# Machine-learning estimates for real and hypothetical materials

We ran ML-r2SCAN+rVV10 on monolayer PtTe2 on Pt(100) and found that its unrelaxed work of separation W_sep is 2.1 J m-2.
We ran ML-r2SCAN+U on a neutral missing vanadium atom (Va_V) in MgV4O10 [P-1, no. 2] (V-rich) and found that its defect formation enthalpy ΔH_f is 7.1 eV.
When substitutional Dy on the Sr site (Dy_Sr) in Sr3In2P4 [Pnnm, no. 58] is calculated with ML-r2SCAN+rVV10 with HSE06 band edges (remark: further charges may be stable; 4f levels left out), the ε(0/+) − E_v is 1.3 eV.
We ran ML-r2SCAN+rVV10 on non-crystalline Si30As26Se44 (remark: a learned potential made the glass) and found that its energy of formation ΔE_f is -0.2 eV per atom.
We ran ML-r2SCAN+rVV10 on the (010) surface of ZnInAsTe [Cc] and found that its ionisation energy is 5.2 eV.
When non-crystalline Al30B28N32H10 (2.519 g/cc) is calculated with ML-r2SCAN+rVV10 (remark: a learned potential made the glass), the modulus of elasticity is 257 GPa.
When Cu(001) bonded to Ti2N(111) (anti-rutile type) is calculated with ML-r2SCAN+rVV10 (remark: this method failed a lab check), the work of interfacial separation per unit area is 2.9 J m-2.
When Y3Cu5Sn2Pd5 [R3c, no. 161] is calculated with ML-DFT-r2SCAN, the predicted bandgap energy is 0.0 eV.
When RuGe [Pm-3m, no. 221] is calculated with ML-DFT-r2SCAN, the bulk resistivity at room temperature is 7 uOhm cm.
We ran ML-DFT-r2SCAN on amorphous SiO2/HfO2 with a mixed-oxide dipole layer (75% Ga, 25% Sm) (remark: a learned potential made the glass; this method failed a lab check; the HfO2 is largely crystalline) and found that its shift in threshold voltage is -0.08 V.
We ran an ML model of a dielectric-dependent hybrid + SOC on the KNb0.25Sb0.75O3/KTaO3 interface on a (001) K0.5Na0.5TaO3 substrate (remark: this method failed a lab check) and found that its E_c(KTaO3) - E_c(KNb0.25Sb0.75O3) is 0.8 eV.
We ran ML-DFT-PBEsol on Al2Hg3Si [P63/mmc, no. 194] and found that its bulk resistivity at room temperature is 20 uOhm cm.